* SrCa3SiP4 (F222): ML-r²SCAN+rVV10 isotropic average of the lattice thermal conductivity tensor at 300 K without isotopic disorder (phonon Boltzmann equation, r2SCAN meta-GGA) 2.69 W m-1 K-1
* sodalite-type Sr4Al6O12S: ML-r²SCAN isotropic average of the lattice thermal conductivity tensor at 300 K without isotopic disorder (phonon Boltzmann equation, r2SCAN meta-GGA) 1.96 W m-1 K-1
* Mg3Hg7Se7S3 (Pm), absolute temperature 300 K: ML-r²SCAN+rVV10 monoisotopic lattice thermal conductivity 0.36 W m-1 K-1
* ScGaO3 (P63cm), temperature: 300: ML-r²SCAN isotropic average of the lattice thermal conductivity tensor at 300 K without isotopic disorder (phonon Boltzmann equation, r2SCAN meta-GGA) 13.0 W m-1 K-1
* CuBSe2 (I-42d), temperature: 300: ML-r²SCAN isotropic average of the lattice thermal conductivity tensor at 300 K without isotopic disorder (phonon Boltzmann equation, r2SCAN meta-GGA) 7.6 W m-1 K-1
* lanthanum dioxymonocyanamide (P-3m1), absolute temperature 300 K: ML-r²SCAN monoisotopic lattice thermal conductivity 6.9 W m-1 K-1
* Bi2GeO5 (C2): ML-r²SCAN isotropic average of the lattice thermal conductivity tensor at 300 K without isotopic disorder (phonon Boltzmann equation, r2SCAN meta-GGA) 1.23 W m-1 K-1
* ZnGa2Te4 (I-4), temperature: 300: ML-r²SCAN isotropic average of the lattice thermal conductivity tensor at 300 K without isotopic disorder (phonon Boltzmann equation, r2SCAN meta-GGA) 5.7 W m-1 K-1